# Output of a DFT surrogate for real and hypothetical materials (not calculations)

According to ML-r2SCAN+rVV10, Ir(111) on Ti-terminated Mn5Si3-structured Ti5Si3(10−11) (remark: this method failed a lab check) has a work of separation W_sep of 5.2 J/m².

At the ML-r2SCAN+rVV10 level, triclinic Ba3Sc2Hg3Se3S6 (space group P-1) shows a hole effective mass mp* of 1.1 m0.

At the ML-r2SCAN+rVV10 level, GaBTiOxNy glass (Ga:B:Ti = 64:30:6, O:N = 50:50) (remark: a learned potential made the glass) shows an elastic modulus of 121 GPa.

At the ML-r²SCAN level, the Ir–Sn exchange defect in orthorhombic SnIrO4 (space group Cmmm) (charge: 0) shows a ΔE for site exchange of a nearby atom pair of 0.1 eV.

At the ML-HSE06 + SOC level, the InAlP (In fraction 0.3125)/AlGaAs (Al fraction 0.1875) interface, pseudomorphic on GaAs(001) (remark: this method failed a lab check) shows a barrier height for holes going from In0.3125Al0.6875P to Al0.1875Ga0.8125As of -0.7 eV.

At the ML-r²SCAN level, the (010) surface of orthorhombic LaPd4AuHg (space group Cmmm) shows a work function φ of 4.4 eV.

According to ML-r2SCAN+rVV10, monoclinic K2Mg3Br8 (space group C2/m) has an estimated energy gap of 4.8 eV.

At the ML-r²SCAN level, the (111) surface of tetragonal TaFeCu2 (space group I4/mmm) shows a work function φ of 4.4 eV.

According to ML-DD-r2SCANH, orthorhombic La7CoS3O9 (space group Pnma) has an estimated energy gap of 2.5 eV.

According to ML-r2SCAN+rVV10 with HSE06 band edges, the ZrSi2(010) [Cmcm]/Bi2O2Se(112) [I4/mmm] interface (remark: this method failed a lab check) has an electron Schottky barrier of -0.6 eV.

At the ML-r²SCAN level, Mg10Zn3Ge9Sb2 (space group P2/m) shows a ΔHf of -0.1 eV/atom.

At the ML-r2SCAN+rVV10 level, the (111) surface of monoclinic IrTa2O7 (space group C2/c) shows a surface energy σ of 1.5 J/m².

According to ML-r2SCAN+rVV10, orthorhombic KNaHfSe3 (space group Cmcm) has an electron band mass of 0.7 m0.

According to ML-HSE06, the (221) surface of monoclinic La2Al2Se3O3 (space group C2/c) (from the bulk band edges) has an ionisation energy of 6.0 eV.

At the ML-r²SCAN level, an Al3Co gate electrode on HfO2 (remark: a learned potential made the glass) shows an unrelaxed W_sep of 1.9 J/m².

At the ML-HSE06 + SOC level, InP/AlAs on GaAs0.5Sb0.5(001) (remark: this method failed a lab check) shows a barrier height for holes going from InP to AlAs of 0.0 eV.